{"compound": "Mn10Sn7SbRh11", "space_group": "Pmn21", "method": "ML-r²SCAN", "heat of formation [eV per atom]": -0.5}
{"compound": "Al4 Ni3 S9 Si3 Ti3", "space_group": "Cc", "method": "ML-r²SCAN", "incompressibility [GPa]": 90}